CaMg2Ga2 in Fmm2; ML-r²SCAN; shear modulus: 25.4 GPa
LiSc2O3 in C2/m; ML-r²SCAN; bulk modulus: 154 GPa
1L-ZrNCl/iridium ditelluride interface; ML-r2SCAN+rVV10 with HSE06 band edges (remark: this method failed a lab check); electron barrier: 0.45 eV
magnesium ditelluride (100) [Pa-3] deposited on dicobalt boride (110) [I4/mcm]; ML-r2SCAN+rVV10 (remark: this method failed a lab check); work of separation: 2.21 J/m²
Y8ZrO6 in R-3; ML-r²SCAN; phonon-limited resistivity at 300 K: 97 μΩ cm
UTaNb2O8 in P2_1; ML-HSE06; predicted band gap: 1.06 eV
amorphous SiTiOx (Si:Ti = 96:4); ML-r²SCAN (remark: a learned potential made the glass); formation energy: -2.92 eV/atom
amorphous La-Si-Sc-O-N (cation ratio La:Si:Sc = 48:46:6, N/(N+O) = 0.08); ML-r²SCAN (remark: a learned potential made the glass); formation energy: -3.24 eV/atom